ML estimates (not calculations).

Within ML-r2SCAN with HSE06 band edges, F_O in triclinic Ba(OH)I·4H₂O (P1̄) (defect formation energy minimized over growth conditions) (remark: further charges may be stable) is found to have a formation energy (EF = Eg/2) of 1.76 eV. a rhombohedral LaLiS₂(134̄4) slab (R3̄) (from the bulk band edges) was studied in ML-r²SCAN, where its E_vac − E_VBM equals 5.49 eV. Within ML-r²SCAN, a tetragonal Ba₂LiN(210) slab (P4₂/nmc) is found to have a vacuum work function of 2.18 eV. As_Se in monoclinic B₄Ba₂Se₁₃ (P2₁/c) was studied in ML-HSE (remark: further charges may be stable), where its ε(+1/0) − Ev equals 0.40 eV. monoclinic Mo₃O₁₂Rb₂Th (C2/c) was studied in ML-HSE, where its predicted band gap Eg equals 5.11 eV. tetragonal BaO₆SrTeZn (P4̄m2) was studied in ML-r2SCAN+rVV10, where its CBM effective mass equals 0.31 mₑ. Within ML-r2SCAN with HSE06 band edges, an Ir₂P contact to β-Ga₂O₃(100) (remark: this method failed a lab check) is found to have a ΦBn of 0.97 eV. Within ML-r²SCAN, the (100) surface of Li2SiTe3 (Cmc21) is found to have an E_vac − E_VBM of 5.39 eV. Within ML-r²SCAN, the (100) surface of Sr6AsP2 (Pnnm) is found to have a vacuum work function of 2.54 eV. a monoclinic BaFeO₆Te(111̄) slab (C2) was studied in ML-r²SCAN, where its E_vac − E_VBM equals 5.69 eV. Within ML-r²SCAN, largely disordered TaHf/a-HfO₂ (remark: a learned potential made the glass) is found to have an ideal work of separation with unrelaxed surfaces of 4.01 J/m2. a Zr₅Si₃ contact to BAs(110) was studied in ML-r²SCAN, where its interfacial energy per unit area (γ_int) equals 0.56 J/m2. an In₀.₃₁₂₅Ga₀.₆₈₇₅As₀.₇₅Sb₀.₂₅/GaSb heterostructure, strained to InP (001) was studied in ML-HSE06 + SOC (remark: this method failed a lab check), where its VBO (In₀.₃₁₂₅Ga₀.₆₈₇₅As₀.₇₅Sb₀.₂₅ relative to GaSb) equals -0.56 eV. Within ML-r2SCAN+rVV10 with HSE06 band edges, Fm-3m Al(110) on Fm-3m NaF(100) (remark: this method failed a lab check) is found to have a ΦBn of 2.12 eV. a monoclinic SbTi₅(100) slab (C2/m) was studied in ML-r²SCAN, where its surface energy σ equals 1.63 J/m2. Within ML-r2SCAN+rVV10, a-SnGaZnOx (Sn:Ga:Zn = 64:30:6) (remark: a learned potential made the glass) is found to have an elastic modulus of 129 GPa. Within ML-HSE, orthorhombic Ag₂Mo₆O₁₉ (Cmc2₁) is found to have a formation energy of -1.66 eV atom⁻¹. hexagonal ordered MgTe₀.₅Se₀.₅ (P6₃mc) was studied in ML-HSEsol, where its total (electronic + ionic) dielectric constant equals 7.0. Within ML-r2SCANh, cubic As₄Si₁₁ (F4̄3m) (remark: without LO-TO splitting) is found to have a top zone-centre optical mode of 506 cm-1. a-MgGeSnOx (Mg:Ge:Sn = 76:15:9) was studied in ML-r2SCAN+rVV10 (remark: a learned potential made the glass), where its formation energy equals -2.54 eV atom⁻¹. Within ML-r²SCAN, a cubic K₃RuSe₃(210) slab (P2₁3) is found to have a surface energy σ of 0.28 J/m2. the RuAl(110)–h-BN monolayer interface was studied in ML-r2SCAN+rVV10, where its work of separation without relaxation equals 0.40 J/m2. trigonal As₂SeY₃ (P3̄m1) was studied in ML-r²SCAN, where its bulk elastic modulus equals 82 GPa. Within ML-r2SCAN+rVV10, trigonal CaMg₂Sb₂(101̄1) covered by hexagonal MnSb(101̄0) (remark: this method failed a lab check) is found to have a separation work of 0.50 J/m2.